According to ML-r2SCAN with HSE06's shift, a-Ta-Ca-Hf-O-N (cation ratio Ta:Ca:Hf = 66:24:10, N/(N+O) = 0.6) (remark: a learned potential made the glass; this method failed a lab check) has an estimated Tauc optical gap of 3.14 eV. According to ML-r2SCAN with HSE06's shift, a-AlBLaO$_{x}$ (Al:B:La = 68:24:8) (remark: a learned potential made the glass; this method failed a lab check) has an estimated Tauc optical gap of 6.54 eV. According to ML-r2SCAN with HSE06's shift, amorphous Al43La42Si15 oxide (remark: a learned potential made the glass; this method failed a lab check) has an estimated Tauc optical gap of 5.99 eV. According to ML-r2SCAN with HSE06's shift, amorphous Si91Al9 oxynitride with 37% N (remark: a learned potential made the glass; this method failed a lab check) has an estimated Tauc optical gap of 5.45 eV. According to ML-r2SCAN with HSE06's shift, amorphous Si53Sc47 oxynitride with 52% N (remark: a learned potential made the glass; this method failed a lab check) has an estimated Tauc optical gap of 4.14 eV. According to ML-r2SCAN with HSE06's shift, a-Ta$_{0.66}$Lu$_{0.34}$O$_{x}$ (remark: a learned potential made the glass; this method failed a lab check) has an estimated Tauc optical gap of 4.82 eV. At the ML-r2SCAN with HSE06's shift level, amorphous Ag–Sb alloy (64 at.% Ag and 36 at.% Sb) (remark: a learned potential made the glass; this method failed a lab check) shows an estimated Tauc optical gap of 1.11 eV. According to ML-r2SCAN with HSE06's shift, amorphous Si64Mg36 oxynitride with 79% N (remark: a learned potential made the glass; this method failed a lab check) has an estimated Tauc optical gap of 4.55 eV. According to ML-r2SCAN with HSE06's shift, amorphous Al51Sn40In9 oxide (remark: a learned potential made the glass; this method failed a lab check) has an estimated Tauc optical gap of 3.17 eV. At the ML-r2SCAN with HSE06's shift level, a-YTiO$_{x}$ (Y:Ti = 85:15) (remark: a learned potential made the glass; this method failed a lab check) shows an estimated Tauc optical gap of 4.60 eV. According to ML-r2SCAN with HSE06's shift, a-Al$_{0.64}$Sr$_{0.25}$Zr$_{0.11}$O$_{x}$ (remark: a learned potential made the glass; this method failed a lab check) has an estimated Tauc optical gap of 5.59 eV. At the ML-r2SCAN with HSE06's shift level, a-W–Sb–Se (34 at.% W, 8 at.% Sb and 58 at.% Se) (remark: a learned potential made the glass; this method failed a lab check) shows an estimated Tauc optical gap of 1.84 eV. At the ML-r2SCAN with HSE06's shift level, a-Sn$_{0.54}$Al$_{0.27}$Si$_{0.19}$O$_{x}$ (remark: a learned potential made the glass; this method failed a lab check) shows an estimated Tauc optical gap of 3.14 eV. At the ML-r2SCAN with HSE06's shift level, amorphous Si49Ge28Ba23 oxide (remark: a learned potential made the glass; this method failed a lab check) shows an estimated Tauc optical gap of 5.44 eV. According to ML-r2SCAN with HSE06's shift, a-Ca$_{0.44}$Zn$_{0.28}$Si$_{0.28}$O$_{x}$ (remark: a learned potential made the glass; this method failed a lab check) has an estimated Tauc optical gap of 4.39 eV. According to ML-r2SCAN with HSE06's shift, a-Si-Al-O-N (cation ratio Si:Al = 91:9, N/(N+O) = 0.19) (remark: a learned potential made the glass; this method failed a lab check) has an estimated Tauc optical gap of 5.97 eV. At the ML-r2SCAN with HSE06's shift level, a-Al-Ti-O-N (cation ratio Al:Ti = 70:30, N/(N+O) = 0.77) (remark: a learned potential made the glass; this method failed a lab check) shows an estimated Tauc optical gap of 3.27 eV. According to ML-r2SCAN with HSE06's shift, a-La$_{0.69}$P$_{0.31}$O$_{x}$ (remark: a learned potential made the glass; this method failed a lab check) has an estimated Tauc optical gap of 5.77 eV. According to ML-r2SCAN with HSE06's shift, amorphous Ti43Sb3Te42S12 (remark: a learned potential made the glass; this method failed a lab check) has an estimated Tauc optical gap of 1.60 eV. According to ML-r2SCAN with HSE06's shift, amorphous Se51Hf36Zr13 oxide (remark: a learned potential made the glass; this method failed a lab check) has an estimated Tauc optical gap of 4.69 eV. At the ML-r2SCAN with HSE06's shift level, amorphous Ta43Sr30Al17B10 oxide (remark: a learned potential made the glass; this method failed a lab check) shows an estimated Tauc optical gap of 5.13 eV. According to ML-r2SCAN with HSE06's shift, a-Ga–As–Sb–Te (10 at.% Ga, 23 at.% As, 28 at.% Sb and 39 at.% Te) (remark: a learned potential made the glass; this method failed a lab check) has an estimated Tauc optical gap of 0.60 eV. According to ML-r2SCAN with HSE06's shift, a-Si-Al-Y-O-N (cation ratio Si:Al:Y = 76:16:8, N/(N+O) = 0.66) (remark: a learned potential made the glass; this method failed a lab check) has an estimated Tauc optical gap of 4.66 eV. According to ML-r2SCAN with HSE06's shift, amorphous In–Al–As alloy (49 at.% In, 24 at.% Al and 27 at.% As) (remark: a learned potential made the glass; this method failed a lab check) has an estimated Tauc optical gap of 0.95 eV. At the ML-r2SCAN with HSE06's shift level, a-La-Si-Sr-O-N (cation ratio La:Si:Sr = 54:34:12, N/(N+O) = 0.31) (remark: a learned potential made the glass; this method failed a lab check) shows an estimated Tauc optical gap of 3.72 eV. At the ML-r2SCAN with HSE06's shift level, a-Si-Zr-O-N (cation ratio Si:Zr = 98:2, N/(N+O) = 0.12) (remark: a learned potential made the glass; this method failed a lab check) shows an estimated Tauc optical gap of 5.54 eV. According to ML-r2SCAN with HSE06's shift, a-Zr-Ti-O-N (cation ratio Zr:Ti = 95:5, N/(N+O) = 0.25) (remark: a learned potential made the glass; this method failed a lab check) has an estimated Tauc optical gap of 3.41 eV. At the ML-r2SCAN with HSE06's shift level, a-Ti$_{0.44}$Ba$_{0.38}$La$_{0.1}$Zr$_{0.08}$O$_{x}$ (remark: a learned potential made the glass; this method failed a lab check) shows an estimated Tauc optical gap of 4.70 eV. At the ML-r2SCAN with HSE06's shift level, a-Ge–Sb–Se (35 at.% Ge, 28 at.% Sb and 37 at.% Se) (remark: a learned potential made the glass; this method failed a lab check) shows an estimated Tauc optical gap of 0.50 eV. At the ML-r2SCAN with HSE06's shift level, a-Ta$_{0.73}$Hf$_{0.21}$Nb$_{0.06}$O$_{x}$ (remark: a learned potential made the glass; this method failed a lab check) shows an estimated Tauc optical gap of 4.62 eV. According to ML-r2SCAN with HSE06's shift, a-Zn$_{0.55}$Ge$_{0.27}$W$_{0.18}$O$_{x}$ (remark: a learned potential made the glass; this method failed a lab check) has an estimated Tauc optical gap of 3.99 eV. According to ML-r2SCAN with HSE06's shift, a-Si-Ca-O-N (cation ratio Si:Ca = 88:12, N/(N+O) = 0.62) (remark: a learned potential made the glass; this method failed a lab check) has an estimated Tauc optical gap of 4.93 eV.